Surrogate-model predictions for materials that may not exist

Calculations on Sc6Ta4C4Br2N5 (space group P-6) with ML-r2SCAN, quasi-harmonic to first order yield a r²SCAN orientation-averaged coefficient of linear thermal expansion at 300 K of 7.3 ppm/K.
With ML-r2SCAN, quasi-harmonic to first order, we obtain for AlIn9Fe2N12 (space group C2/m) a r²SCAN orientation-averaged coefficient of linear thermal expansion at 300 K of 5.7 ppm/K.
With ML-r²SCAN, we obtain for Sc3SnGe (space group Pm-3m) a direction-averaged coefficient of linear thermal expansion (CLTE) at 300 K of 11.3 ppm/K.
With ML-r2SCAN+rVV10, quasi-harmonic to first order, we obtain for Cs4ZnP2 (space group I212121) a r²SCAN orientation-averaged coefficient of linear thermal expansion at 300 K of 28.1 ppm/K.
Calculations on NiP2 (space group Pa-3) with ML-r2SCAN, quasi-harmonic to first order yield a r²SCAN orientation-averaged coefficient of linear thermal expansion at 300 K of 7.3 ppm/K.
With ML-r2SCAN+rVV10, quasi-harmonic to first order, we obtain for SrMg8Zn15S24 (space group P1) a r²SCAN orientation-averaged coefficient of linear thermal expansion at 300 K of 5.8 ppm/K.
Calculations on Zr3Zn3Sb4 (space group I-43d) with ML-r2SCAN, quasi-harmonic to first order yield a r²SCAN orientation-averaged coefficient of linear thermal expansion at 300 K of 13.7 ppm/K.
With ML-r2SCAN, quasi-harmonic to first order, we obtain for CaNi12 (space group Immm) a r²SCAN orientation-averaged coefficient of linear thermal expansion at 300 K of 12.0 ppm/K.
With ML-r2SCAN, quasi-harmonic to first order, we obtain for Pt2Ag (space group P4/mmm) a r²SCAN orientation-averaged coefficient of linear thermal expansion at 300 K of 11.7 ppm/K.
With ML-r2SCAN+rVV10, quasi-harmonic to first order, we obtain for Rb2Y5Sc5Te16 (space group P21) a r²SCAN orientation-averaged coefficient of linear thermal expansion at 300 K of 13.4 ppm/K.
Calculations on Ca5HfGePbO11 (space group P63/m) with ML-r2SCAN, quasi-harmonic to first order yield a r²SCAN orientation-averaged coefficient of linear thermal expansion at 300 K of 10.9 ppm/K.
Calculations on In3Au3Al4 (space group I-43d) with ML-r2SCAN, quasi-harmonic to first order yield a r²SCAN orientation-averaged coefficient of linear thermal expansion at 300 K of 16.3 ppm/K.
With ML-r2SCAN, quasi-harmonic to first order, we obtain for Mn5FeSiNiIr (space group Pmmm) a r²SCAN orientation-averaged coefficient of linear thermal expansion at 300 K of 11.6 ppm/K.
With ML-r2SCAN+rVV10, quasi-harmonic to first order, we obtain for GeTe (space group R3m) a r²SCAN orientation-averaged coefficient of linear thermal expansion at 300 K of 13.8 ppm/K.
Calculations on Na2NiTeO6 (space group P-31c) with ML-r2SCAN, quasi-harmonic to first order yield a r²SCAN orientation-averaged coefficient of linear thermal expansion at 300 K of 12.9 ppm/K.
Calculations on ZrSc4Mn3N7 (space group I-4m2) with ML-r2SCAN, quasi-harmonic to first order yield a r²SCAN orientation-averaged coefficient of linear thermal expansion at 300 K of 7.8 ppm/K.